Rough figures, taken from calculations and perturbed at random

With approximate HSE06, we obtain for a complex of C on the O sublattice and Nb substituting for Zr at nearest-neighbour separation in m-ZrO2 a binding energy (positive if they attract) (C_O(-2) + Nb_Zr(+1) → C_O–Nb_Zr(-1)) of 1.24 eV.
Calculations on N on O's site next to Si on Ga's site in InGaZnO4 in P2/m (an ordered alloy) with approximate HSE06 (remark: the host may rearrange around N_O(+2)) yield a fixed-charge binding energy for N_O(+2) + Si_Ga(+1) → N_O–Si_Ga(+3) of -0.32 eV.
Calculations on C substituting for Si paired with a single Cu interstitial at nearest-neighbour distance in α-quartz SiO2 with approximate HSE06 (remark: C_Si–Cu_i can rearrange into a lower defect) yield a binding energy at E_F = the valence band's top of -0.13 eV.
Calculations on one N atom in place of a host O atom paired with a single Si atom replacing Ga at nearest-neighbour distance in β-Ga2O3 with approximate HSE06 (remark: the host may rearrange around N_O–Si_Ga(+6); N_O–Si_Ga(+6) may not be converged) yield a binding energy for E_F pinned at the host's own trapped hole's level of -1.44 eV.
With approximate HSE06, we obtain for the F_O-La_Zr complex in Hf0.5Zr0.5O2 in hafnia's polar orthorhombic form, with Hf and Zr in alternate (001) planes (remark: F_O–La_Zr(-2) has rearranged away from the named sites; the host may rearrange around F_O–La_Zr(-2)) a binding energy of the complex formed via F_O(-1) + La_Zr(-1) → F_O–La_Zr(-2) of 0.34 eV.
Calculations on Ga on Sb's site next to a vacancy of Sb in zinc-blende GaSb in F-43m with approximate HSE06 (remark: Ga_Sb–v_Sb(0) may not be converged; Ga_Sb–v_Sb can rearrange into a lower defect; Ga_Sb(-1) may not be converged; v_Sb can rearrange into a lower defect) yield a charge-conserving binding energy for Ga_Sb(-1) + v_Sb(+1) → Ga_Sb–v_Sb(0) of 0.13 eV.
Calculations on substitutional As on the Ge sublattice next to a V_Ge vacancy in germanium with approximate HSE06 yield a defect-pair binding energy for As_Ge(+1) + v_Ge(-1) → As_Ge–v_Ge(0) of 0.28 eV.
Calculations on Be on C's site next to Sn on C's site in C in Fd-3m with approximate HSE06 yield a binding energy evaluated at mid-gap of 3.75 eV.
Calculations on Mg at a site normally held by Si next to Mg substituting for Si in β-Si3N4 with approximate HSE06 (remark: the host may rearrange around Mg_Si–Mg_Si(0)) yield an energy lowering upon pairing, Mg_Si(0) + Mg_Si(0) → Mg_Si–Mg_Si(0) of 2.09 eV.
Calculations on the N_O-Si_Hf complex in HfO2 in Pca21 with approximate HSE06 yield a binding energy (positive if they attract) (N_O(+3) + Si_Hf(0) → N_O–Si_Hf(+3)) of 2.47 eV.
Calculations on one O atom in place of a host C atom and substitutional O on the C site on neighbouring sites in β-SiC with approximate HSE06 yield a binding energy when E_F lies at the valence band's top of -1.89 eV.
With approximate HSE06, we obtain for the Ge_Si-C_i pair in silicon an energy lowering upon pairing, Ge_Si(0) + C_i(+1) → Ge_Si–C_i(+1) of 0.33 eV.
Calculations on a vacancy of N next to interstitial H in sinoite (Si2N2O) with approximate HSE06 (remark: v_N–H_i can rearrange into a lower defect; v_N(+3) can rearrange into a lower defect; v_N can rearrange into a lower defect) yield a binding energy (Fermi level at the valence band's top) of -1.18 eV.
Calculations on substitutional Sn on the In site with the N-on-O substitution as its nearest neighbour in bixbyite In2O3 in Ia-3 with approximate HSE06 (remark: N_O–Sn_In(+5) has rearranged away from the named sites; the host may rearrange around N_O–Sn_In(+5); N_O–Sn_In(+5) may not be converged; N_O(+5) may not be converged) yield a binding energy for E_F pinned at the host's own trapped hole's level of -1.98 eV.
With approximate HSE06, we obtain for the O monovacancy directly beside the Ga-on-Al substitution in theta-Al2O3 a binding energy of the 0 complex of 1.08 eV.
With approximate HSE06, we obtain for Be on Al's site next to Be on Al's site in wurtzite AlN a binding energy (positive if they attract) (Be_Al(-1) + Be_Al(-1) → Be_Al–Be_Al(-2)) of -0.51 eV.
Calculations on a nearest-neighbor pair of a vacant La site and N at an O site in rhombohedral LaAlO3 with approximate HSE06 yield a pair binding energy (N_O(+3) + v_La(-1) → N_O–v_La(+2)) of 3.44 eV.
With approximate HSE06, we obtain for Li on Zn's site next to interstitial Li in wurtzite ZnO (remark: Li_Zn probably holds its hole too weakly here) an energy released by the reaction Li_Zn(-1) + Li_i(+1) → Li_Zn–Li_i(0) of 0.97 eV.
Calculations on the Mg_Ga-Si_Ga complex in zinc-blende GaP with approximate HSE06 yield a stabilization energy of the pair in Mg_Ga(-1) + Si_Ga(+1) → Mg_Ga–Si_Ga(0) of 0.39 eV.
With approximate HSE06, we obtain for a single Cd atom replacing Ga and Ge at a site normally held by Ga side by side in wurtzite GaN a binding energy, neutral complex from neutral partners of 3.39 eV.
With approximate HSE06, we obtain for the 1NN complex of the Cd-on-In substitution with Se on the P sublattice in zinc-blende InP a binding energy (positive if they attract) (Fermi level at the conduction band's bottom) of 0.67 eV.
With approximate HSE06, we obtain for Sb substituting for Ge immediately neighbouring As on the Ge sublattice in rutile GeO2 in P42/mnm a reaction energy gain for As_Ge(+1) + Sb_Ge(+1) → As_Ge–Sb_Ge(+2) of -0.19 eV.
Calculations on rhenium substituting for tungsten paired with a vacant tungsten site in bulk 2H-WSe2 with approximate HSE06 (remark: the donor level of Re_W is probably too deep) yield a stabilization energy of the pair in Re_W(0) + v_W(-2) → Re_W–v_W(-2) of 0.74 eV.
Calculations on N on the Se sublattice next to a vacant Zn site in zinc-blende ZnSe with approximate HSE06 (remark: the host may rearrange around N_Se–v_Zn(+1); N_Se–v_Zn can rearrange into a lower defect; the host may rearrange around v_Zn(+1)) yield a complex binding energy for total charge +1 of 1.5 eV.